ML-r²SCAN with HSE06's shift gives amorphous Zn48Ge28Bi19Al5 oxide (remark: a learned potential made the glass; this method failed a lab check) an index of refraction (n) for 633 nm light of 2.004. ML-r²SCAN with HSE06's shift predicts that amorphous aluminum lutetium silicon boron oxide (Lu/(Al+Lu+Si+B) = 0.38, Si/(Al+Lu+Si+B) = 0.16, B/(Al+Lu+Si+B) = 0.07) (remark: a learned potential made the glass; this method failed a lab check) has an index of refraction (n) for 633 nm light of 1.753. ML-r²SCAN with HSE06's shift predicts that amorphous Ag34Ge25Si21Al20 oxide (remark: a learned potential made the glass; this method failed a lab check) has an index of refraction (n) for 633 nm light of 1.782. ML-r²SCAN with HSE06's shift gives amorphous Al96Hf4 oxide (remark: a learned potential made the glass; this method failed a lab check) an index of refraction (n) for 633 nm light of 1.697. ML-r²SCAN with HSE06's shift predicts that amorphous tantalum silicon tungsten oxide (Ta<sub>0.77</sub>Si<sub>0.15</sub>W<sub>0.08</sub>O<sub>2.465</sub>) (remark: a learned potential made the glass; this method failed a lab check) has an index of refraction (n) for 633 nm light of 1.990. ML-r²SCAN with HSE06's shift predicts that amorphous WBiSiON (21.5 at.% W, 8.4 at.% Bi, 3.7 at.% Si, 30.6 at.% O and 35.9 at.% N) (remark: a learned potential made the glass; this method failed a lab check) has an index of refraction (n) for 633 nm light of 2.462. ML-r²SCAN with HSE06's shift predicts that amorphous Zn35Si28Ca22P15 oxide (remark: a learned potential made the glass; this method failed a lab check) has an index of refraction (n) for 633 nm light of 1.674. ML-r²SCAN with HSE06's shift predicts that amorphous titanium zirconium lead tantalum oxide (Zr/(Ti+Zr+Pb+Ta) = 0.24, Pb/(Ti+Zr+Pb+Ta) = 0.15, Ta/(Ti+Zr+Pb+Ta) = 0.11) (remark: a learned potential made the glass; this method failed a lab check) has an index of refraction (n) for 633 nm light of 2.311. ML-r²SCAN with HSE06's shift predicts that amorphous Ir91Ca9 oxide (remark: a learned potential made the glass; this method failed a lab check) has an index of refraction (n) for 633 nm light of 2.205. ML-r²SCAN with HSE06's shift gives amorphous aluminum titanium oxide (Ti/(Al+Ti) = 0.32) (remark: a learned potential made the glass; this method failed a lab check) an index of refraction (n) for 633 nm light of 1.937. ML-r²SCAN with HSE06's shift predicts that amorphous Ti66Ta25Mg9 oxide (remark: a learned potential made the glass; this method failed a lab check) has an index of refraction (n) for 633 nm light of 2.287. ML-r²SCAN with HSE06's shift predicts that amorphous yttrium tantalum oxide (Ta/(Y+Ta) = 0.31) (remark: a learned potential made the glass; this method failed a lab check) has an index of refraction (n) for 633 nm light of 2.038. ML-r²SCAN with HSE06's shift predicts that amorphous IGTO (Sn:Ga:In = 69:24:7) (remark: a learned potential made the glass; this method failed a lab check) has an index of refraction (n) for 633 nm light of 2.051. ML-r²SCAN with HSE06's shift predicts that amorphous In66Zn27Ga7 oxide (remark: a learned potential made the glass; this method failed a lab check) has an index of refraction (n) for 633 nm light of 2.136. ML-r²SCAN with HSE06's shift gives amorphous tantalum zirconium phosphorus oxide (Zr/(Ta+Zr+P) = 0.39, P/(Ta+Zr+P) = 0.12) (remark: a learned potential made the glass; this method failed a lab check) an index of refraction (n) for 633 nm light of 2.051. ML-r²SCAN with HSE06's shift gives amorphous tin lead indium oxide (Pb/(Sn+Pb+In) = 0.35, In/(Sn+Pb+In) = 0.3) (remark: a learned potential made the glass; this method failed a lab check) an index of refraction (n) for 633 nm light of 2.196. ML-r²SCAN with HSE06's shift gives amorphous LaHfON (39 at.% La, 2.5 at.% Hf, 48.6 at.% O and 9.9 at.% N) (remark: a learned potential made the glass; this method failed a lab check) an index of refraction (n) for 633 nm light of 2.228. ML-r²SCAN with HSE06's shift gives amorphous zinc tungsten lanthanum oxide (W/(Zn+W+La) = 0.2, La/(Zn+W+La) = 0.14) (remark: a learned potential made the glass; this method failed a lab check) an index of refraction (n) for 633 nm light of 2.025. ML-r²SCAN with HSE06's shift gives amorphous boron niobium magnesium oxide (Nb/(B+Nb+Mg) = 0.39, Mg/(B+Nb+Mg) = 0.11) (remark: a learned potential made the glass; this method failed a lab check) an index of refraction (n) for 633 nm light of 1.846. ML-r²SCAN with HSE06's shift gives amorphous silicon aluminum calcium oxide (Al/(Si+Al+Ca) = 0.17, Ca/(Si+Al+Ca) = 0.11) (remark: a learned potential made the glass; this method failed a lab check) an index of refraction (n) for 633 nm light of 1.518. ML-r²SCAN with HSE06's shift gives amorphous SiCaON (34 at.% Si, 6.5 at.% Ca, 29.8 at.% O and 29.8 at.% N) (remark: a learned potential made the glass; this method failed a lab check) an index of refraction (n) for 633 nm light of 1.791. ML-r²SCAN with HSE06's shift gives amorphous Sn57Se43 oxide (remark: a learned potential made the glass; this method failed a lab check) an index of refraction (n) for 633 nm light of 1.952. ML-r²SCAN with HSE06's shift gives amorphous La56Y32Sr12 oxynitride with 67% N (remark: a learned potential made the glass; this method failed a lab check) an index of refraction (n) for 633 nm light of 2.462. ML-r²SCAN with HSE06's shift predicts that amorphous boron silicon aluminum oxide (Si/(B+Si+Al) = 0.35, Al/(B+Si+Al) = 0.05) (remark: a learned potential made the glass; this method failed a lab check) has an index of refraction (n) for 633 nm light of 1.463. ML-r²SCAN with HSE06's shift gives amorphous P43N30H27 at 2.530 g/cm³ (remark: a learned potential made the glass; this method failed a lab check) an index of refraction (n) for 633 nm light of 2.381. ML-r²SCAN with HSE06's shift predicts that amorphous hafnium silicon yttrium oxide (Hf<sub>0.88</sub>Si<sub>0.08</sub>Y<sub>0.04</sub>O<sub>1.98</sub>) (remark: a learned potential made the glass; this method failed a lab check) has an index of refraction (n) for 633 nm light of 2.047. ML-r²SCAN with HSE06's shift gives amorphous aluminum silicon yttrium oxide (Al<sub>0.82</sub>Si<sub>0.09</sub>Y<sub>0.09</sub>O<sub>1.545</sub>) (remark: a learned potential made the glass; this method failed a lab check) an index of refraction (n) for 633 nm light of 1.690. ML-r²SCAN with HSE06's shift gives amorphous SiAlMgCaON (21 at.% Si, 7.5 at.% Al, 7.1 at.% Mg, 4 at.% Ca, 51.9 at.% O and 8.4 at.% N) (remark: a learned potential made the glass; this method failed a lab check) an index of refraction (n) for 633 nm light of 1.645. ML-r²SCAN with HSE06's shift predicts that amorphous Si79Ti11Na10 oxide (remark: a learned potential made the glass; this method failed a lab check) has an index of refraction (n) for 633 nm light of 1.541. ML-r²SCAN with HSE06's shift predicts that amorphous Fe52Mo26Nb22 oxide (remark: a learned potential made the glass; this method failed a lab check) has an index of refraction (n) for 633 nm light of 2.084. ML-r²SCAN with HSE06's shift predicts that amorphous TeSiYON (18.4 at.% Te, 17.6 at.% Si, 4 at.% Y, 24.6 at.% O and 35.5 at.% N) (remark: a learned potential made the glass; this method failed a lab check) has an index of refraction (n) for 633 nm light of 2.258. ML-r²SCAN with HSE06's shift predicts that amorphous Pd89Zr11 oxide (remark: a learned potential made the glass; this method failed a lab check) has an index of refraction (n) for 633 nm light of 2.285.